Machine-learning estimates, not calculations

Calculations on P4/mbm Hf3Ge2(110) grown on Fd-3m LaNi2(110) with ML-predicted r²SCAN+rVV10 yield a work of separation of 3.56 J m-2.